Values estimated by a neural network (not calculations)

1. amorphous GeSbSe (atomic ratio Ge:Sb:Se = 13:23:64): ML-r2SCAN meta-GGA (remark: a learned potential made the glass) DC dielectric constant 15.8
2. amorphous GeSiSbTe (atomic ratio Ge:Si:Sb:Te = 5:14:4:77): ML-r2SCAN meta-GGA (remark: a learned potential made the glass) DC dielectric constant 21.9